{"compound": "B2NiO6Zr", "space_group": "R-3, No. 148", "method": "ML-HSE06", "estimated E_g [eV]": 5.33}
{"compound": "GeO8Zr3", "space_group": "P-1, No. 2", "method": "ML-DD-RSH-CAM with spin-orbit coupling", "estimated E_g [eV]": 6.55}
{"compound": "Au2CaP", "space_group": "P1, No. 1", "method": "ML-HSE06", "estimated E_g [eV]": 0.00}
{"compound": "AlCrO24Rb4U6", "space_group": "R-3m, No. 166", "method": "ML-HSE06", "estimated E_g [eV]": 2.54}
{"compound": "Ca3MgP6Pa2", "space_group": "C2/m, No. 12", "method": "ML-HSE06", "estimated E_g [eV]": 1.41}
{"compound": "Ni4SiSnTe6", "space_group": "I422, No. 97", "method": "ML-HSE06", "estimated E_g [eV]": 0.00}
{"compound": "Ag4Ba2BiSbZn2", "space_group": "P-1, No. 2", "method": "ML-HSE06", "estimated E_g [eV]": 0.00}
{"compound": "SbHF2", "space_group": "C2/m", "method": "ML-HSE06", "estimated E_g [eV]": 4.55}
{"compound": "NiO6SiY2", "space_group": "C2/m, No. 12", "method": "ML-HSE06", "estimated E_g [eV]": 4.93}
{"compound": "CuIrS2", "space_group": "C2/m, No. 12", "method": "ML-HSE06", "estimated E_g [eV]": 1.23}
{"compound": "CdHg3O16PbSn3Zn4", "space_group": "P1, No. 1", "method": "ML-GW (G₀W₀@r2SCAN)", "estimated E_g [eV]": 1.61}
{"compound": "Cs2MoO2F4", "space_group": "P6/mmm", "method": "ML-HSE06", "estimated E_g [eV]": 5.18}
{"compound": "Ni2O27W9", "space_group": "Cmc21, No. 36", "method": "ML-HSE06", "estimated E_g [eV]": 0.03}
{"compound": "K32NbTe32Zr7", "space_group": "Fdd2, No. 43", "method": "ML-HSE06", "estimated E_g [eV]": 1.47}
{"compound": "MgO4Te", "space_group": "Cmmm, No. 65", "method": "ML-HSE06", "estimated E_g [eV]": 2.88}
{"compound": "La2SiBr2", "space_group": "R-3m", "method": "ML-HSE06", "estimated E_g [eV]": 0.68}
{"compound": "Ca2Cs3F9Pb", "space_group": "P-3m1, No. 164", "method": "ML-HSE06", "estimated E_g [eV]": 6.58}
{"compound": "AsLaS", "space_group": "P4mm, No. 99", "method": "ML-HSE06", "estimated E_g [eV]": 0.00}
{"compound": "As2Ba3O9Zn", "space_group": "P63/mmc, No. 194", "method": "ML-HSE06", "estimated E_g [eV]": 4.60}
{"compound": "BaCaF3O", "space_group": "C2/m, No. 12", "method": "ML-HSE06", "estimated E_g [eV]": 5.41}
{"compound": "Tl3UNp2Te6", "space_group": "C2/m", "method": "ML-HSE06", "estimated E_g [eV]": 0.91}
{"compound": "C3Pd6Sn2TiZr", "space_group": "Pmc21, No. 26", "method": "ML-HSE06", "estimated E_g [eV]": 0.00}
{"compound": "CuO2Sc2Se2", "space_group": "P3, No. 143", "method": "ML-HSE06", "estimated E_g [eV]": 0.00}
{"compound": "Br18Pb3Pt2Ru", "space_group": "C2/c, No. 15", "method": "ML-HSE06", "estimated E_g [eV]": 1.26}
{"compound": "CrF5Ni", "space_group": "Immm, No. 71", "method": "ML-HSE06", "estimated E_g [eV]": 4.92}
{"compound": "YAmV2O8", "space_group": "I-4m2", "method": "ML-DD-r2SCANH", "estimated E_g [eV]": 3.41}
{"compound": "Ba3NaO20Si6Y3", "space_group": "Ama2, No. 40", "method": "ML-HSE06", "estimated E_g [eV]": 6.43}
{"compound": "GaO5SbSr", "space_group": "C2/c, No. 15", "method": "ML-HSE06", "estimated E_g [eV]": 4.12}
{"compound": "InK3Se3", "space_group": "P-6, No. 174", "method": "ML-HSE06", "estimated E_g [eV]": 2.62}
{"compound": "AlAm2O8Sr2Tl", "space_group": "P1, No. 1", "method": "ML-HSE06", "estimated E_g [eV]": 1.81}
{"compound": "BaMg23O24", "space_group": "Cmmm, No. 65", "method": "ML-HSE06", "estimated E_g [eV]": 5.48}
{"compound": "Al3N4Sc", "space_group": "Pm, No. 6", "method": "ML-HSE06", "estimated E_g [eV]": 5.01}